Estimates for ideal, clean interfaces

| formula | functional | remark | result |
|---|---|---|---|
| film of PtTe2(0001) on Ba2SnO4(001) | estimated r2SCAN+rVV10 | this method failed a lab check: work of separation | work per unit area to separate the interface into two free surfaces 0.35 J m-2 |
| film of YbHg(100) on BaSrTi2O6(110) [perovskite (100)] | estimated r2SCAN+rVV10 | this method failed a lab check: work of separation | work per unit area to separate the interface into two free surfaces 2.68 J m-2 |
| Fd-3m YPt2(110) on R-3m Ti5Al2C3(0001) | estimated r2SCAN+rVV10 | - | work per unit area to separate the interface into two free surfaces 4.3 J m-2 |
| film of Pt(100) on LiGa(111) | estimated r2SCAN+rVV10 | - | work per unit area to separate the interface into two free surfaces 3.68 J m-2 |
| film of CoAl(111) on Ba2ZnN2(110) | estimated r2SCAN+rVV10 | this method failed a lab check: work of separation | work per unit area to separate the interface into two free surfaces 2.46 J m-2 |
| film of MgSiAs2(101) on LiI(100) | estimated r2SCAN+rVV10 | - | work per unit area to separate the interface into two free surfaces 0.26 J m-2 |
| Ce(111)/NaCl(001) | estimated r2SCAN+rVV10 | this method failed a lab check: a work of adhesion's change between two substrates | reversible work per unit area to separate the interface into two free surfaces 0.54 J m-2 |
| film of Ag2F(10-10) on Ag2BaS2(0001) | estimated r2SCAN+rVV10 | this method failed a lab check: work of separation | work per unit area to separate the interface into two free surfaces 0.97 J m-2 |
| film of A15 W(111) on Fe(110) | estimated r2SCAN+rVV10 | - | work per unit area to separate the interface into two free surfaces 5.2 J m-2 |
| film of FePd(101) on Nb3Pt(111) | estimated r2SCAN+rVV10 | - | work per unit area to separate the interface into two free surfaces 3.7 J m-2 |
| Zr(0001)/Ti-terminated Ti2AlN(0001) | estimated r2SCAN+rVV10 | this method has passed no lab check, and failed one on pairs that react | reversible work per unit area to separate the interface into two free surfaces 4.1 J m-2 |
| I4/mcm CoSn2(100) on R-3c NdAlO3(0001) | estimated r2SCAN+rVV10 | this method failed a lab check: work of separation | work per unit area to separate the interface into two free surfaces 0.62 J m-2 |